Surrogate-model predictions for known or invented materials (not first-principles results):

ML-DFT (r2SCAN) run on MgNp2P8S26 (R3m) finished: static dielectric constant ε0 = 7
ML-r2SCAN+rVV10 with HSE06 band edges run on Fe4N(110)/YTaO4(010) Schottky contact (remark: this method failed a lab check) finished: electron barrier height = 1.0 eV
ML-r2SCAN with hybrid band edges run on amorphous B0.6Sc0.4O1.5 on monolayer MoTe2 (remark: a learned potential made the glass; this method failed a lab check) finished: electron tunneling barrier = 2.3 eV
ML-r2SCAN+rVV10 run on amorphous B69Si16Ge15 oxide (remark: a learned potential made the glass) finished: density ρ = 2.2 g/cm³
an ML model of a dielectric-dependent hybrid + SOC run on β-In0.5Ga1.5O3/β-Al0.25In0.25Ga1.5O3 on β-Al0.5In0.25Ga1.25O3(−201) (remark: this method failed a lab check) finished: conduction band discontinuity ΔEc (positive if higher in β-Al0.25In0.25Ga1.5O3) = 0.2 eV
ML-r2SCAN+rVV10 run on melt-quenched amorphous Y2O3-Nb2O5-PbO (14.2 mol% Nb2O5 and 11.3 mol% PbO, balance Y2O3) (remark: a learned potential made the glass) finished: modulus of elasticity in tension = 106 GPa
ML-DFT (r2SCAN) run on Er2MnSc (No. 123) finished: compression modulus = 48 GPa
ML-DFT (r2SCAN) run on Ag2PuO4 (P2/m) finished: effective mass of electrons = 6 m0